Estimated by a model fitted to DFT

* Ni₂Si(001)/CaAg(111): surrogate r2SCAN+rVV10 work of separation 2.53 J/m2
* Im-3m W(111) on P42/nmc Nb4O5(201): surrogate r2SCAN+rVV10 work of separation 2.76 J/m2